Fm-3m NaF(100) on I4/mmm Bi2O2Te(112) / ML-r2SCAN+rVV10 with HSE06 band edges / valence band offset ΔEv (positive if lower in the substrate): -4.73 eV
1L-BiOCl/Cr(110) interface / ML-r2SCAN+rVV10 / unrelaxed work of adhesion: 1.52 J/m²
Sr4V2O9 [P21/c] / ML-r²SCAN / hole eff. mass: 22.9 m_e
IrLaSi(21-2) surface [P2_1/c] / ML-RPBE / E_ads(N) from RPBE: -0.91 eV
La6Ni6P17 [I-43m] / ML-r²SCAN / room-temperature resistivity: 88 uOhm cm
melt-quenched amorphous aluminum lanthanum silicon oxide (La/(Al+La+Si) = 0.37, Si/(Al+La+Si) = 0.25) / ML-r²SCAN (remark: a learned potential made the glass) / estimated electronic band gap taking tail states into account: 4.34 eV
SnNi8ScCa7(101) surface [P4_2/mmc] / ML-r2SCAN+rVV10 / work function: 2.93 eV
CsC2N5 [C2/c] / ML-GGA-PBEsol / bulk elastic modulus: 13.3 GPa
Li2MgO2 [Immm], (121) surface / ML-r²SCAN / surface energy per unit area: 0.89 J/m²
C18H15ClN4O2 [P-1] / ML-r2SCAN and r2SCAN+rVV10 / high-frequency dielectric constant ε∞: 3.10
fcc platinum, isolated Sr impurity / ML-r²SCAN / enthalpy of dissolution of the solute from its elemental form: -0.43 eV
AlScCa2O5 [Ima2], Al_i migration, ion charge: 1, path: the easiest / ML-HSE06 on a learned potential's paths / activation barrier for hopping: 0.98 eV
In2O3(0001) (corundum structure)/Bi(0001) interface / ML-r2SCAN+rVV10 (remark: this method failed a lab check) / work of separation: 0.66 J/m²
amorphous SiO2–HfO2 dielectric stack incorporating a layer of Tc–Y–O with cation fractions of 50% Tc and 50% Y / ML-r²SCAN (remark: a learned potential made the glass; this method failed a lab check; the HfO2 is largely crystalline) / threshold voltage shift: -0.296 V
Al3BiZn4Sr2 [Ibam] / ML-r²SCAN / Drude plasma frequency: 4.41 eV
Ag [Fm-3m], dilute Sn solute / ML-r²SCAN / enthalpy of dissolution of the solute from its elemental form: 0.04 eV
RhMg20Si42 [P2] / ML-HSE / estimated bandgap: 0.00 eV
In7AlP8 [F-43m], Si on Al's site / ML-r2SCAN+rVV10 with HSE06 band edges (remark: further charges may be stable) / (+/0) donor level above the valence band: 1.69 eV
amorphous Si66Y23Ta11 oxide / ML-r²SCAN (remark: a learned potential made the glass) / form. energy: -3.10 eV per atom
Y8Co2TeSe4S [Cmmm], (131) surface / ML-r²SCAN / work function: 3.03 eV
amorphous Al64Mg36 oxide / ML-r²SCAN (remark: a learned potential made the glass) / static dielectric constant: 8.8
ZrCaLa2O6 [P2_1/c] / ML-r²SCAN / estimated bandgap: 4.83 eV
CsCu2ZnS4 [I-42m] / ML-HSE / estimated bandgap: 0.00 eV
MgS [R3m], N on S's site / ML-HSE (remark: further charges may be stable) / (0/-) acceptor level above the valence band: 1.31 eV
In4GeSe4 [Pa-3], Sb on Ge's site / an ML model of the study of a defect (r2SCAN, against HSE06's band edges) (remark: further charges may be stable) / defect formation enthalpy at mid-gap EF under the growth conditions most favourable to the defect: 0.01 eV
SiGe(100)–AuCu3 interface / ML-r2SCAN with HSE06 band edges (remark: this method failed a lab check) / electron barrier height: 0.71 eV
In [I4/mmm], dilute La solute / ML-r²SCAN / enthalpy of dissolution of the solute from its elemental form: -1.88 eV
Sc2O2Te [P2_1/m] / ML-G0W0 with spin-orbit coupling / estimated bandgap: 2.03 eV
AlMo gate on amorphous ZrO2 / ML-r²SCAN (remark: a learned potential made the glass; this method failed a lab check) / effective gate work function φm,eff: 3.74 eV
melt-quenched amorphous Sb-S-Te (30 at.% S and 9 at.% Te, balance Sb) / ML-r2SCAN+rVV10 (remark: a learned potential made the glass) / energy of formation from the elements: -0.03 eV per atom
In5Ca6N(12-32) surface [R-3c] / ML-r²SCAN / surface energy per unit area: 0.76 J/m²
NbGe [Pnma] / ML-r²SCAN / Drude plasma frequency: 4.15 eV